Estimates for ideal, clean interfaces

Q: What does surrogate r2SCAN+rVV10 give for cubic RhSi(111)/hexagonal MoP(10-11)?
A: The interfacial work of separation is 3.5 J/m2.

Task: estimate the surrogate r2SCAN+rVV10 result for cubic TbMg(111)/rhombohedral LiRhO2(0001) (remark: this method failed a lab check: work of separation).
Answer: interfacial work of separation 2.9 J/m2